Q: What does ML-r2SCAN, quasi-harmonic to first order give for Sr₂Nb₄Ga₃Tc₂Hg in R3m, rhombohedral?
A: The mean linear thermal expansion coefficient at 300 K from r2SCAN is 9.2 ×10⁻⁶ K⁻¹.

Task: estimate the ML-HSE06 result for a F_O center in Ba₂HfSnO₆ in P4mm, tetragonal (remark: further charges may be stable).
Answer: E(+/0) - E_VBM 4.55 eV

Task: estimate the ML-r2SCAN+rVV10 result for monolayer PdS2 on Fe(110).
Answer: W_ad (unrelaxed) 3.27 J/m^2

Q: What does ML-r2SCAN+rVV10 give for La₃MnAlS₇ in P6₃, hexagonal (remark: without LO-TO splitting)?
A: The highest Γ-point phonon frequency is 475 cm^-1.

Task: estimate the ML-r2SCAN with HSE06 band edges result for PdPb₂ on Si(001) (remark: this method failed a lab check).
Answer: Schottky barrier height for electrons 0.64 eV

Task: estimate the ML-r²SCAN result for a dilute Ge impurity in Pt.
Answer: E_sol relative to the pure solute element -0.72 eV

Q: What does ML-r2SCAN+U give for Ca2U2O7 in P-1?
A: The bulk modulus B_0 is 112 GPa.

Q: What does ML-r2SCAN+U and HSE06 give for Ca₂Ni₃O₈ in P1̄, triclinic?
A: The static dielectric constant is 10.9.

Q: What does ML-r²SCAN give for the (210) surface of DyGa3 in Pm-3m?
A: The r²SCAN adsorption energy of O is -1.34 eV.

Task: estimate the ML model of the study of a defect (r2SCAN, against HSE06's band edges) result for interstitial H in Al2SnO5 in Cmcm (remark: further charges may be stable).
Answer: energy of formation of the defect with the Fermi energy at the gap centre, in the growth limit that favours it 0.22 eV

Task: estimate the ML model of a dielectric-dependent hybrid+SOC result for La₀.₅Bi₀.₅ScO₃/BiIn₀.₅Y₀.₅O₃, (001) orientation, at the in-plane lattice constant of SrTiO₃ (remark: this method failed a lab check).
Answer: valence band offset E_v(La₀.₅Bi₀.₅ScO₃) − E_v(BiIn₀.₅Y₀.₅O₃) -0.11 eV

Q: What does ML-r²SCAN give for Sr2BeSi2O7 in P-421m?
A: The average electron effective mass is 0.48 m0.